The (120) surface of MnNiAl12 (space group Amm2) was studied in ML-r2SCAN meta-GGA, where its workfunction equals 4.23 eV.

The (101̄3) surface plane of Zr₂AsP (space group No. 194) was studied in ML-r2SCAN meta-GGA, where its workfunction equals 3.67 eV.

Within ML-r2SCAN meta-GGA, the (211) surface plane of cerium mononitride (space group No. 123) is found to have a workfunction of 2.27 eV.

The (011) surface plane of Ti₆ZnAl₅ (space group No. 71) was studied in ML-r2SCAN meta-GGA, where its workfunction equals 3.99 eV.